Al4Cr2In3Pd17 (P4/mmm) by ML-r²SCAN -> reflectance (450 nm) 56.1 %
monoclinic Ta$_{4}$Ir$_{5}$Al (P2/m) by ML-r²SCAN -> reflectance (450 nm) 53.0 %
orthorhombic MgFe$_{2}$H$_{3}$ (Cmce) by ML-r²SCAN -> reflectance (450 nm) 39.7 %
orthorhombic Ti$_{7}$CoSi$_{14}$Ir$_{2}$Pt$_{7}$ (Cmcm) by ML-r²SCAN -> reflectance (450 nm) 48.2 %
TiNbPt2 (Cmmm) by ML-r²SCAN -> reflectance (450 nm) 53.9 %
trigonal MgRh$_{3}$Zn$_{2}$ (P-3m1) by ML-r²SCAN -> reflectance (450 nm) 50.6 %
tetragonal Y$_{2}$SnGe$_{3}$Pd$_{3}$Pt (P4mm) by ML-r²SCAN -> reflectance (450 nm) 40.3 %
cubic CoGaP (F-43m) by ML-r²SCAN -> reflectance (450 nm) 42.5 %
monoclinic Sc$_{4}$SrPSe$_{2}$ (P2/m) by ML-r²SCAN -> reflectance (450 nm) 27.2 %
tetragonal YPdSb (P4/nmm) by ML-r²SCAN -> reflectance (450 nm) 44.3 %
orthorhombic Y$_{2}$BS (Cmcm) by ML-r²SCAN -> reflectance (450 nm) 28.8 %
orthorhombic Sc$_{3}$ZnIn$_{2}$ (Cmmm) by ML-r²SCAN -> reflectance (450 nm) 51.2 %
pyrite IrN$_{2}$ by ML-r²SCAN -> reflectance (450 nm) 42.1 %
monoclinic La$_{6}$Al$_{6}$Ga$_{2}$Fe$_{9}$ (C2/c) by ML-r²SCAN -> reflectance (450 nm) 51.7 %
cubic LuSc$_{3}$Zn$_{4}$Au$_{4}$ (I-43m) by ML-r²SCAN -> reflectance (450 nm) 47.6 %
orthorhombic CaGe$_{5}$Pd$_{2}$ (Immm) by ML-r²SCAN -> reflectance (450 nm) 60.4 %